Estimates for ideal, clean interfaces

Q: What does estimated r2SCAN+rVV10 give for I4/mcm Ta2Si(101) on P-3m1 ZrSe2(0001) (remark: this method failed a lab check: work of separation)?
A: The work of separation is 1.28 J/m².

Task: estimate the estimated r2SCAN+rVV10 result for a Cr (111)/Al (111) stack.
Answer: work of separation 3.55 J/m²

Task: estimate the estimated r2SCAN+rVV10 result for a NiMnSb (100)/Ag (111) stack.
Answer: work of separation 2.23 J/m²

Q: What does estimated r2SCAN+rVV10 give for a V₃Sb (110)/RuSi (110) stack (remark: this method failed a lab check: work of separation)?
A: The work of separation is 5.65 J/m².

Q: What does estimated r2SCAN+rVV10 give for a Cu₃Au (111)/YH₂ (110) stack?
A: The work of separation is 1.97 J/m².

Q: What does estimated r2SCAN+rVV10 give for a ZrB₂ (10-11)/Ba₃SnO (110) stack?
A: The work of separation is 1.14 J/m².

Q: What does estimated r2SCAN+rVV10 give for I4/m Ti5Se4(110) on Cmcm Pd3S(001)?
A: The work of separation is 1.66 J/m².

Q: What does estimated r2SCAN+rVV10 give for R-3 Pd20Te7(11-20) on P-3m1 ZrSe2(0001) (remark: this method failed a lab check: work of separation)?
A: The work of separation is 0.69 J/m².

Q: What does estimated r2SCAN+rVV10 give for a TiN (100)/GdAlO₃ (001) stack (remark: this method failed a lab check: work of separation)?
A: The work of separation is 1.51 J/m².

Q: What does estimated r2SCAN+rVV10 give for Pm-3n Cr3Si(100) on Pnma Sr3SiO(010) (remark: this method failed a lab check: work of separation)?
A: The work of separation is 1.68 J/m².

Q: What does estimated r2SCAN+rVV10 give for a NiSi (001)/ZnSnF₆ (01-12) stack (remark: this method failed a lab check: work of separation)?
A: The work of separation is 0.79 J/m².

Q: What does estimated r2SCAN+rVV10 give for a Ni₃P (100)/LaCuO₃ (01-12) stack?
A: The work of separation is 3.14 J/m².